Surrogate-model predictions

1. Fm-3m NiSi2(110) on Pm-3m Cu3Au(111): ML-estimated r2SCAN+rVV10 work of separation 2.6 J/m²